Surrogate-model predictions

Q: What does ML-estimated HSE06 hybrid DFT give for a Na_{i}-C_{O} pair in monoclinic hafnium oxide (P21/c) (remark: shallow levels aren't counted)?
A: The transition level above valence band (+2/0) is 2.67 eV.

Q: What does ML-predicted HSE06 hybrid DFT give for Cd on Ga's site next to Sr on Ga's site in beta-Ga2O3 (C2/m) (remark: shallow levels aren't counted)?
A: The transition level above valence band (0/-1) is 1.06 eV.

Q: What does estimated HSE06 hybrid DFT give for a Te_{O}-F_{O} pair in monoclinic zirconia (P21/c) (remark: shallow levels aren't counted)?
A: The transition level above valence band (+7/+5) is 0.55 eV.

Task: estimate the ML-HSE06 hybrid DFT result for Cl on C's site next to Te on Si's site in 4H-SiC (P63mc) (remark: shallow levels aren't counted).
Answer: transition level above valence band (+5/+4) 0.25 eV